crystal & functional & unrelaxed interfacial cleavage energy [J/m²] \\
\hline
TaN(100)/single-layer TiS3 junction & ML-r2SCAN+rVV10 & 3.8 \\